Rough figures, taken from calculations and perturbed at random

crystal & case & theory & result \\
\hline
diamond & Ge on interstitial sites in charge state +2 & approximate r2SCAN & diffusion barrier (in all three dimensions) 5.18 eV \\
Sc2O3 & mobile interstitial Cu carrying total charge +1, bixbyite & approximate r2SCAN & energy barrier for diffusion (excluding formation) (in all three dimensions) 0.04 eV \\